Surrogate-model predictions

According to estimated HSE06, a nearest-neighbor I(O)–O(i) pair in monoclinic Ga2O3 has a complex binding energy (isolated defects minus complex) for (I(O)–O(i)) (q = -1) formed from I(O) (q = +1) + O(i) (q = -2) of 1.62 eV.
According to ML-HSE06, Hf on Zr's site next to In on Zr's site in monoclinic ZrO2 (P21/c) has a complex binding energy (isolated defects minus complex) for (Hf(Zr)–In(Zr)) (q = +1) formed from Hf(Zr) (q = 0) + In(Zr) (q = +1) of -0.02 eV.
According to estimated HSE06, a nearest-neighbor Ca(Ga)–Si(In) pair in InGaZnO4 (P2/m) (ordered alloy) has a complex binding energy (isolated defects minus complex) for (Ca(Ga)–Si(In)) (q = 0) formed from Ca(Ga) (q = -1) + Si(In) (q = +1) of 0.63 eV.
At the ML-estimated HSE06 level, Mo on Ga's site next to Ta on Ga's site in zinc-blende GaAs (F-43m) shows a complex binding energy (isolated defects minus complex) for (Mo(Ga)–Ta(Ga)) (q = +3) formed from Mo(Ga) (q = +1) + Ta(Ga) (q = +2) of -0.42 eV.
At the ML-estimated HSE06 level, Na on Hf's site next to a vacancy of Zr in HfZrO4 (Pc) (an ordered alloy) shows a complex binding energy (isolated defects minus complex) for neutral pair from neutral constituents of 1.46 eV.
At the estimated HSE06 level, a nearest-neighbor P(O)–W(Hf) pair in monoclinic HfO2 shows a complex binding energy (isolated defects minus complex) for (P(O)–W(Hf)) (q = -3) formed from P(O) (q = -1) + W(Hf) (q = -1) + e⁻ of 0.74 eV.
According to ML-predicted HSE06, a nearest-neighbor B(C)–N(i) pair in 4H-SiC has a complex binding energy (isolated defects minus complex) for (B(C)–N(i)) (q = -2) formed from B(C) (q = -1) + N(i) (q = -1) of -0.34 eV.
At the ML-predicted HSE06 level, a nearest-neighbor Se(S)–Si(Zn) pair in zincblende ZnS (F-43m) shows a complex binding energy (isolated defects minus complex) for neutral pair from neutral constituents of 0.49 eV.
At the ML-predicted HSE06 level, a nearest-neighbor Al(Mg)–F(i) pair in MgO shows a complex binding energy (isolated defects minus complex) for (Al(Mg)–F(i)) (q = +2) formed from Al(Mg) (q = +1) + F(i) (q = +1) of -0.33 eV.
At the surrogate HSE06 level, a nearest-neighbor Ta(Al)–H(i) pair in AlN shows a complex binding energy (isolated defects minus complex) for (Ta(Al)–H(i)) (q = +1) formed from Ta(Al) (q = +2) + H(i) (q = -1) of 2.18 eV.
At the ML-predicted HSE06 level, In on B's site next to Si on N's site in h-BN (P63/mmc) shows a complex binding energy (isolated defects minus complex) for (In(B)–Si(N)) (q = +2) formed from In(B) (q = +1) + Si(N) (q = +1) of 2.49 eV.
According to ML-HSE06, Te on Ge's site next to interstitial N in diamond-cubic Ge (Fd-3m) has a complex binding energy (isolated defects minus complex) for Fermi level at the conduction band minimum of 1.09 eV.
At the ML-predicted HSE06 level, a nearest-neighbor Be(Al)–Y(Al) pair in α-Al2O3 shows a complex binding energy (isolated defects minus complex) for neutral pair from neutral constituents of 0.51 eV.
According to surrogate HSE06, a nearest-neighbor Al(Cd)–P(Te) pair in CdTe has a complex binding energy (isolated defects minus complex) for neutral pair from neutral constituents of 2.07 eV.
According to estimated HSE06, Zn on Ga's site next to Zr on In's site in CuAu-I ordered InGaAs2 (P-4m2) (an ordered alloy) has a complex binding energy (isolated defects minus complex) for neutral pair from neutral constituents of 0.91 eV.
According to surrogate HSE06, a nearest-neighbor Hf(Sr)–S(O) pair in antiferrodistortive SrTiO3 has a complex binding energy (isolated defects minus complex) for (Hf(Sr)–S(O)) (q = +4) formed from Hf(Sr) (q = +2) + S(O) (q = +2) of 0.25 eV.